crystal, symmetry, system, method, remark, result
TiTc(111) [Pm3̄m]/lithium selenide (111) [Fm3̄m], -, -, ML-r²SCAN+rVV10 with HSE06 band edges, this method failed a lab check, Schottky barrier Φn 0.94 eV
IrAl₃₁Sb₈As₂₄, #160, -, ML-r²SCAN+rVV10, -, shear modulus of elasticity 38.4 GPa
film of Pd₅B₂ on indium arsenide (110), -, -, ML-r2SCAN meta-GGA, -, interface energy per unit area 0.47 J/m^2
MnCuZn₂, #225, (111)-oriented surface, ML-r2SCAN meta-GGA, -, E_surf 1.58 J/m^2